Calculated results with some random noise added

{"compound": "Cu2O", "system": "Co atom at an interstitial site in the 0 charge state, cuprite, unpaired electrons: 3", "method": "approximate r2SCAN", "remark": "The search reached its limit of time before it had tried every likely hop, so a lower path is likelier than usual; Not every hop of the path was converged in the final supercell", "migration barrier (in all three dimensions) [eV]": 0.74}
{"compound": "Sc2O3", "system": "Ta_int carrying total charge +5, bixbyite", "method": "approximate r2SCAN", "remark": "r2SCAN's barrier changed by -0.33 eV from the smaller supercell to the larger, so it may not be converged in the cell's size", "long-range migration barrier (in all three dimensions) [eV]": 2.91}
{"compound": "baddeleyite (ZrO2)", "system": "nearest-neighbor pair of a Nb atom occupying a Zr site and F in place of one O atom", "method": "approximate HSE06", "binding energy (positive if they attract) (F_O(+1) + Nb_Zr(-1) → F_O–Nb_Zr(0)) [eV]": 0.24}
{"compound": "monoclinic HfO2", "space_group": "P21/c", "system": "complex of Y occupying one Hf site and Sn on the Hf sublattice at nearest-neighbour separation", "method": "approximate HSE06", "binding energy with pair and constituents neutral [eV]": 0.32}
{"compound": "corundum (Al2O3)", "system": "C_O substitutional defect as a nearest neighbour of substitutional C on the O site", "method": "approximate HSE06", "remark": "C_O–C_O(-4) may not be converged; a level of C_O–C_O may be missing", "-2/-4 level, VBM-referenced [eV]": 5.96}
{"compound": "zinc-blende AlAs", "system": "beryllium at an aluminum site paired with a tellurium atom occupying an arsenic site", "method": "approximate HSE06", "binding energy at E_F = the valence band's top [eV]": 0.22}
{"compound": "β-Si3N4", "system": "1NN complex of B on the Si sublattice with the C-on-N substitution", "method": "approximate HSE06", "(+1/0) level measured from the valence band maximum [eV]": 1.27}
{"compound": "4H-SiC", "system": "N_C–V_C complex in charge state -1", "method": "approximate r2SCAN", "migration enthalpy (within the (0 0 1) plane) [eV]": 3.9}